Machine-learning estimates, not calculations

According to ML-predicted HSE06, the Pt-O pair (Pt_C–O_i) in 4H-silicon carbide [P6_3mc] has a binding energy (positive if they attract) (between neutral defects) of 1.5 eV.
According to estimated HSE06, Fe migration by the interstitial mechanism in Si [Fd-3m] (diamond-cubic, charge +2) has a migration barrier of 0.75 eV.
At the estimated HSE06 level, C on Ga's site next to Sr on Ga's site in wurtzite GaN [P63mc] shows a binding energy (positive if they attract) (C_Ga(+1) + Sr_Ga(-1) → C_Ga–Sr_Ga(0)) of 1.35 eV.
At the ML-HSE06 level, the Se-Ti pair (Se_O–Ti_Zr) in monoclinic zirconium dioxide [P2_1/c] (remark: shallow levels aren't counted) shows a transition level above valence band (+2/0) of 1.76 eV.